Estimates from a network trained on simulations for materials that may not exist (not first-principles results).

| compound | space group | method | mean electron mass [electron masses] |
|---|---|---|---|
| MgHfBr6 | P-31c, trigonal | ML-r²SCAN+rVV10 | 3.8 |
| Pb17H22O5Se | P1 | ML-r²SCAN+rVV10 | 0.60 |
| SrLaCuNbO6 | P1, triclinic | ML-r2SCAN meta-GGA | 3.6 |
| Ca2BiH | P4/nmm | ML-r2SCAN meta-GGA | 0.48 |
| Zr2TlInI3Cl3 | C2/c, monoclinic | ML-r²SCAN+rVV10 | 2.07 |
| Ba2RuC18H18Cl6 | P-3 | ML-r²SCAN+rVV10 | 2.06 |
| NiSc2O4 | R-3m, rhombohedral | ML-r²SCAN+U | 2.8 |
| LiTiNbO5 | Cmc2_1, orthorhombic | ML-r2SCAN meta-GGA | 2.17 |
| K2SrVCu4Ag2F17 | P2_1, monoclinic | ML-r²SCAN+U | 8.6 |
| RbBa4Zr4N8F | I4/mmm, tetragonal | ML-r2SCAN meta-GGA | 0.41 |
| Na2Zn2Sn2O7 | Ama2, orthorhombic | ML-r2SCAN meta-GGA | 0.31 |
| Ac2FeAlO6 | P4/nbm, tetragonal | ML-r²SCAN+U | 9.9 |
| Lu2Mg3Sn3Te4O20 | P321, trigonal | ML-r2SCAN meta-GGA | 0.92 |
| Prussian blue analogue CdPd(CN)6 | - | ML-r2SCAN meta-GGA | 3.4 |
| NaAgTlF5 | C2/c | ML-r2SCAN meta-GGA | 0.65 |
| Zn4MnTe5 | I-4, tetragonal | ML-r²SCAN+rVV10 | 1.00 |